Estimated by a model fitted to DFT

* PdCu₃(111) on top of Al₅C₃N(0001): ML-estimated r²SCAN+rVV10 (remark: this method failed a lab check: work of separation) work of separation 1.76 J/m²
* BaSnO₃(100) on top of BeTe(110): ML-estimated r²SCAN+rVV10 work of separation 0.43 J/m²